Machine-learning estimates, not calculations

Calculations on monoclinic HfS3(001) grown on cubic InP(110) with ML-estimated r2SCAN+rVV10 yield a work of separation (WoS) of 0.24 J m-2.